# Predictions of a model fitted to DFT for possibly hypothetical materials (not calculations)

hexagonal YCrO3 (P63cm), neutral V_Y, Y-rich; ML-r2SCAN; defect formation enthalpy ΔHf: 11.7 eV
orthorhombic Hf2Si (Pmna); ML-r2SCAN; room-temperature resistivity: 37 μΩ·cm
amorphous Sb39Zn23Ga22Mo16 oxide; ML-r²SCAN+rVV10 (remark: a learned potential made the glass); Young modulus: 83 GPa
BaNiF6 (11-20) (R-3m) on La4Ti3O12 (0001) (R-3); ML-r²SCAN+rVV10 (remark: this method failed a lab check); work of separation: 0.8 J/m^2